Estimates for ideal, clean interfaces

| compound | method | remark | work of separation [J/m²] |
|---|---|---|---|
| ThIr$_{5}$(0001)/TiS$_{2}$(0001) junction | ML-r2SCAN+rVV10 | this method failed a lab check: work of separation | 2.24 |
| PtGe$_{2}$(010)/ScAs(100) junction | ML-r2SCAN+rVV10 | - | 1.12 |
| Ra(110)/BeSiN$_{2}$(010) junction | ML-r2SCAN+rVV10 | this method failed a lab check: work of separation | 1.44 |
| Cr(110)/wurtzite-type AlN(11−20) | ML-r2SCAN+rVV10 | this method failed its lab check | 2.6 |
| Sb(0001)/wolframite-type MgWO$_{4}$(−111) | ML-r2SCAN+rVV10 | this method failed a lab check: a work of adhesion's change between two substrates | 0.29 |
| TiN(100)/TiRe(111) junction | ML-r2SCAN+rVV10 | - | 3.51 |
| Cr(110)/lithium niobate-type LiTaO$_{3}$(11−20) | ML-r2SCAN+rVV10 | this method failed a lab check: a work of adhesion's change between two substrates | 2.08 |
| Fe(110)/molybdenum disilicide-type WSi$_{2}$(101) | ML-r2SCAN+rVV10 | this method has passed no lab check, and failed one on pairs that react | 4.29 |
| Pm-3m ErMg(111) on Pm-3m NbIr3(111) | ML-r2SCAN+rVV10 | - | 3.99 |
| I4/mcm Ta5Si3(211) on P-1 HfZrO4(001) [baddeleyite (001)] | ML-r2SCAN+rVV10 | this method failed a lab check: work of separation | 1.9 |
| Fm-3m CaF2(110) on F-43m ErAuSn(110) | ML-r2SCAN+rVV10 | - | 0.99 |
| cubic La(111)/YOF(01-12) junction | ML-r2SCAN+rVV10 | this method failed a lab check: work of separation | 1.44 |
| Pd(111)/SiO$_{2}$(001) (P4$_{1}$2$_{1}$2) junction | ML-r2SCAN+rVV10 | this method failed a lab check: work of separation | 1.62 |
| Mo$_{2}$GaC(0001)/Pd$_{7}$Se$_{2}$(001) junction | ML-r2SCAN+rVV10 | - | 3.9 |
| LaRh(010)/Ni$_{3}$Ge(100) junction | ML-r2SCAN+rVV10 | - | 3.11 |
| CrGeTe$_{3}$(0001)/Rb$_{2}$SnCl$_{6}$(111) junction | ML-r2SCAN+rVV10 | - | 0.25 |